Properties predicted by machine learning.

We ran ML-r2SCANh on AgCu2AlGeS5 (Cc) (remark: without LO-TO splitting) and found that its highest-frequency Γ mode without LO–TO splitting is 455 1/cm.

When the (10-10) facet of MgTiGaB3 (P-3m1) is calculated with ML-r2SCAN, the r²SCAN adsorption energy of N is -1.33 eV.

We ran ML-r2SCAN+rVV10 with HSE06 band edges on a TaRu(101) contact to Ca3Ti2O7(100) (remark: this method failed a lab check) and found that its Schottky barrier to the conduction band is 0.16 eV.

When the (01-1) facet of ordered Sn0.7Ge0.3 (P-1) is calculated with ML-r2SCAN, the work function φ is 4.45 eV.